Approximate values from a learned model for possibly hypothetical materials (not simulated directly)

Calculations on Pt(111) on LaPO4(001) (monazite structure) with ML-r2SCAN+rVV10 with HSE06 band edges yield a barrier height Φ_Bn of 4.23 eV.